Estimated by a model fitted to DFT

When I-42d CuInTe2(103) covered by Pm-3m MgPd(110) is calculated with ML-predicted r²SCAN+rVV10 (remark: this method failed a lab check: work of separation), the work of separation W_sep is 1.4 J/m².
We ran ML-predicted r²SCAN+rVV10 on Fm-3m SrS(100) covered by P42/mnm FeGa3(001) and found that its work of separation W_sep is 0.9 J/m².
We ran ML-predicted r²SCAN+rVV10 on Fm-3m Cu(100) on P-3m1 SiTe2(0001) and found that its work of separation W_sep is 1.7 J/m².
When I4/mcm CuAl2(211) covered by Imm2 Cu2SnTe3(010) is calculated with ML-predicted r²SCAN+rVV10, the work of separation W_sep is 1.1 J/m².
We ran ML-predicted r²SCAN+rVV10 on Fd-3m ScNi2(111) covered by Pm-3m Ni3Si(110) and found that its work of separation W_sep is 4.4 J/m².
We ran ML-predicted r²SCAN+rVV10 on C2/m Pt3Si(11-1) covered by Pm-3m HoTl(110) and found that its work of separation W_sep is 3.4 J/m².
When Fm-3m Cs2PbCl6(111) covered by Fm-3m AcH2(111) is calculated with ML-predicted r²SCAN+rVV10 (remark: this method failed a lab check: work of separation), the work of separation W_sep is 2.6 J/m².
We ran ML-predicted r²SCAN+rVV10 on R-3m Pt2Te3(0001) covered by P-31m Ta2N(0001) and found that its work of separation W_sep is 2.2 J/m².
When P213 RuGe(110) covered by F-43m BeS(110) is calculated with ML-predicted r²SCAN+rVV10, the work of separation W_sep is 1.2 J/m².
We ran ML-predicted r²SCAN+rVV10 on Pbam Ca2SnO4(010) covered by Fm-3m YH2(111) (remark: this method failed a lab check: work of separation) and found that its work of separation W_sep is 2.3 J/m².
We ran ML-predicted r²SCAN+rVV10 on P63/mmc Os(0001) covered by Pm-3n Mo3Ge(111) and found that its work of separation W_sep is 5.2 J/m².
When I4/m Ti5Te4(110) on P4/mmm CoPt(001) is calculated with ML-predicted r²SCAN+rVV10, the work of separation W_sep is 2.4 J/m².